Estimates, from a fitted model

For each compound: ML-estimated linear thermal expansion coefficient [10⁻⁶/K]; ML-estimated formation enthalpy [eV/atom]; ML-estimated bulk modulus [GPa]; ML-estimated characteristic Debye temperature [K]
Ge2SSb, 13.6 -0.18 41 230
Ni0.3Co3.92In0.08Sb12, 10.5 -0.15 100 300
Bi2In2Na2O7, 14.5 -1.65 90 320
Im-3 CaCu3Ti3.74Fe0.26O12, 9.3 -2.54 210 630
Cr2GdKO8, 16.7 -2.32 50 310
R-3m Li0.94Ti0.8Ni0.2O2, 15.1 -2.81 140 660
C2Zr, 7.5 -0.48 190 640
Cl2NNb, 20.9 -1.20 25 220
Al2Ce2GePb, 14.0 -0.65 72 280
AgSe2Si, 11.7 -0.40 36 180